Estimated by a model fitted to DFT

| Compound | Method | Remark | Work of separation [J/m²] |
|---|---|---|---|
| BP(110) [F4̄3m]/RbO(001) [Immm] | surrogate r2SCAN+rVV10 | - | 0.41 |
| TiO(001) [C2/m]/ScVO₄(110) [I4₁/amd] | surrogate r2SCAN+rVV10 | this method failed a lab check: work of separation | 2.62 |